Approximate values from a learned model (not simulated directly):

ML-r²SCAN run on ScSi contact on AlN (0001) finished: energy per unit interface area = 1.8 J/m2
ML-r²SCAN with HSE06 band edges run on PtGa2 contact on O-terminated diamond (111) (remark: this method failed a lab check) finished: Φ_Bn = 4.3 eV